Neural-network predictions for known or invented materials (not calculations):

ZnNb$_2$Sn in Imm2 by ML-PBEsol+SOC => electron-phonon resistivity at 300 K 39.4 μΩ·cm